{"formula": "orthorhombic YRh₅As₂", "sg": "#35", "xc": "ML-r2SCAN meta-GGA", "worst-axis ρ0λ [×10⁻¹⁶ Ω m²]": 23.8}
{"formula": "tetragonal Y₂CoSb₄", "sg": "#115", "xc": "ML-r2SCAN+rVV10", "worst-axis ρ0λ [×10⁻¹⁶ Ω m²]": 108}